Estimates, from a fitted model

ML-estimated shear modulus [gigapascals]:
Rb2ZnF4 = 20
Zr3Sc2 = 33
Sn5Pd6 = 38
GdFe4Ga = 60
Ti3Si2 = 100
CeTiAs = 39
ScCoB4 = 170
YP0.6As0.4 (Fm-3m) = 60
VMoAs = 100
K0.99Rb0.01 = 0.9
Al0.05In0.95P = 34
Mn2.43Fe0.47Ca0.096Sr0.024Al1.98Si3O12 = 100
Yb2SrP2O7 = 47
KZn4In5Te12 = 14
Ce4MoSeS7 = 33